amorphous S14Ge13Se41Te32 / ML-r2SCAN+rVV10 (remark: a learned potential made the glass) / formation energy: -0.03 eV/atom
amorphous silicon aluminum zirconium magnesium oxynitride (Si0.67Al0.13Zr0.14Mg0.06O1.184N0.461) / ML-r2SCAN+rVV10 (remark: a learned potential made the glass) / formation energy: -2.49 eV/atom
a-Si0.54Pd0.35H0.06C0.05 (mass density 2.268 g cm⁻³) / ML-r2SCAN+rVV10 (remark: a learned potential made the glass) / formation energy: -0.06 eV/atom
amorphous B40N32Ba28 oxide / ML-r2SCAN+rVV10 (remark: a learned potential made the glass) / formation energy: -2.35 eV/atom
Mg0.69B0.23Ga0.08 metallic glass / ML-DFT (r2SCAN) (remark: a learned potential made the glass) / formation energy: 0.06 eV/atom
amorphous silicon-nitrogen (34 at.% Si and 66 at.% N, mass density 2.685 g cm⁻³) / ML-r2SCAN+rVV10 (remark: a learned potential made the glass) / formation energy: -0.86 eV/atom
a-Hf0.46Sr0.35La0.19Ox / ML-r2SCAN+rVV10 (remark: a learned potential made the glass) / formation energy: -3.59 eV/atom
Mg0.86C0.14 metallic glass (mass density 2.624 g cm⁻³) / ML-r2SCAN+rVV10 (remark: a learned potential made the glass) / formation energy: 0.24 eV/atom
a-Se0.45Ge0.35Te0.16Si0.04 / ML-r2SCAN+rVV10 (remark: a learned potential made the glass) / formation energy: -0.13 eV/atom
amorphous In53As38Se9 oxide / ML-r2SCAN+rVV10 (remark: a learned potential made the glass) / formation energy: -1.73 eV/atom
Co0.78P0.13Fe0.09 metallic glass / ML-DFT (r2SCAN) (remark: a learned potential made the glass) / formation energy: -0.03 eV/atom
a-Nb0.34Hf0.34Ga0.32Ox / ML-r2SCAN+rVV10 (remark: a learned potential made the glass) / formation energy: -2.91 eV/atom
a-Al0.35Ge0.24Si0.24B0.17Ox / ML-r2SCAN+rVV10 (remark: a learned potential made the glass) / formation energy: -2.61 eV/atom
a-Ge0.43Ag0.33As0.24 / ML-r2SCAN+rVV10 (remark: a learned potential made the glass) / formation energy: 0.20 eV/atom
amorphous B52Na48 oxide / ML-r2SCAN+rVV10 (remark: a learned potential made the glass) / formation energy: -2.40 eV/atom
Fe0.7B0.17Co0.11Al0.02 metallic glass / ML-DFT (r2SCAN) (remark: a learned potential made the glass) / formation energy: 0.02 eV/atom
a-In0.52Zn0.27Si0.11Ga0.1Ox / ML-r2SCAN+rVV10 (remark: a learned potential made the glass) / formation energy: -1.91 eV/atom
amorphous Sr53Si31Zr16 oxide / ML-r2SCAN+rVV10 (remark: a learned potential made the glass) / formation energy: -3.31 eV/atom
a-CH (atomic ratio C:H = 61:39, mass density 2.110 g cm⁻³) / ML-r2SCAN+rVV10 (remark: a learned potential made the glass) / formation energy: 0.22 eV/atom
a-Se0.63S0.26As0.11 / ML-r2SCAN+rVV10 (remark: a learned potential made the glass) / formation energy: 0.07 eV/atom
amorphous Hf21S69Te10 / ML-r2SCAN+rVV10 (remark: a learned potential made the glass) / formation energy: -0.87 eV/atom
a-Se0.78Te0.18Ga0.04 / ML-r2SCAN+rVV10 (remark: a learned potential made the glass) / formation energy: 0.05 eV/atom
a-Hf0.58Lu0.25Ti0.17Ox / ML-r2SCAN+rVV10 (remark: a learned potential made the glass) / formation energy: -3.69 eV/atom
a-Ta0.65Ti0.35Ox / ML-r2SCAN+rVV10 (remark: a learned potential made the glass) / formation energy: -3.11 eV/atom
amorphous Mg68Al32 oxide / ML-r2SCAN+rVV10 (remark: a learned potential made the glass) / formation energy: -3.01 eV/atom
a-Zn0.65Si0.26Zr0.09Ox / ML-r2SCAN+rVV10 (remark: a learned potential made the glass) / formation energy: -2.26 eV/atom
a-Hf0.64Al0.14B0.12Na0.1Ox / ML-r2SCAN+rVV10 (remark: a learned potential made the glass) / formation energy: -3.46 eV/atom
amorphous Si92B8 oxynitride with 26% N / ML-r2SCAN+rVV10 (remark: a learned potential made the glass) / formation energy: -2.34 eV/atom
amorphous Zr69N16Al15 oxide / ML-r2SCAN+rVV10 (remark: a learned potential made the glass) / formation energy: -3.37 eV/atom
a-Ta0.65Bi0.35Ox / ML-r2SCAN+rVV10 (remark: a learned potential made the glass) / formation energy: -2.58 eV/atom
a-Se0.85As0.12Te0.03 / ML-r2SCAN+rVV10 (remark: a learned potential made the glass) / formation energy: 0.07 eV/atom
a-In0.42Sn0.28Ga0.25Zn0.05Ox / ML-r2SCAN+rVV10 (remark: a learned potential made the glass) / formation energy: -1.82 eV/atom